Output of a DFT surrogate:

[ML-DFT-HSE06] AlHg2AgS4 in I-42m, point defect Ba_Ag (remark: further charges may be stable): transition level above valence band (+1/0) = 1.56 eV
[ML-r²SCAN with HSE06 band edges] Al4SiC4 in P63mc, C vacancy (remark: further charges may be stable): transition level above valence band (+1/0) = 1.71 eV
[ML-r²SCAN with HSE06 band edges] Cd5OS4 in I-4m2, point defect Dy_Cd (remark: further charges may be stable; 4f levels left out): transition level above valence band (+1/0) = 1.72 eV
[ML-DD-RSH-CAM] monoclinic Al2Y4O9, point defect Zr_Y (remark: further charges may be stable): transition level above valence band (+1/0) = 6.53 eV
[ML-DFT-HSE06] elpasolite ErNaCs2Cl6, point defect Mg_Er (remark: further charges may be stable; 4f levels left out): transition level above valence band (+1/0) = 0.90 eV
[ML-r²SCAN with HSE06 band edges] BaSiTe3 in C2/c, point defect Si_i (remark: further charges may be stable): transition level above valence band (+1/0) = 0.77 eV
[ML-r²SCAN with HSE06 band edges] SiO2 in P3221, point defect Br_O (remark: further charges may be stable): transition level above valence band (+1/0) = 5.15 eV
[ML-r²SCAN with HSE06 band edges] MoY6O12 in R-3, point defect P_O (remark: further charges may be stable): transition level above valence band (+1/0) = 2.76 eV
[ML-r²SCAN with HSE06 band edges] Ba2HfO4 in I4/mmm, Nb on Hf's site (remark: further charges may be stable): transition level above valence band (+1/0) = 3.82 eV
[ML-DFT-HSE06] VTiAt6 in P-31m, point defect At_i (remark: further charges may be stable): transition level above valence band (+1/0) = 0.66 eV
[ML-r²SCAN with HSE06 band edges] Sr2Ti3O8 in C2/m, Nb on Ti's site (remark: further charges may be stable): transition level above valence band (+1/0) = 3.71 eV
[ML-DD-RSH-CAM] As2O5 in P41212, point defect Te_As (remark: further charges may be stable): transition level above valence band (+1/0) = 4.49 eV